Surrogate-model predictions

SrSnO3(010) [Pnma] on PbS(100) [Fm-3m] | surrogate r2SCAN+rVV10 | work of separation 1.8 J/m^2
ZrTe2(0001) [P-3m1] on In(110) [I4/mmm] | surrogate r2SCAN+rVV10 | work of separation 0.48 J/m^2
Pmmn TaNi3(010) on F-43m SiC(100) | surrogate r2SCAN+rVV10 (remark: this method failed a lab check: work of separation) | work of separation 6.99 J/m^2
Pm-3m SrMg(111) on Pm-3m TiRu(110) | surrogate r2SCAN+rVV10 | work of separation 2.34 J/m^2
Ta(100) [Im-3m] on BaSe3(001) [P-42_1m] | surrogate r2SCAN+rVV10 (remark: this method failed a lab check: work of separation) | work of separation 3.35 J/m^2
Cu(111) [Fm-3m] on LaPt2(100) [Fd-3m] | surrogate r2SCAN+rVV10 | work of separation 2.82 J/m^2
VRh3(111) [Pm-3m] on ZrTe(10-10) [P-6m2] | surrogate r2SCAN+rVV10 | work of separation 1.88 J/m^2
NiS(10-11) [R3m] on NaBr(100) [Fm-3m] | surrogate r2SCAN+rVV10 (remark: this method failed a lab check: work of separation) | work of separation 0.25 J/m^2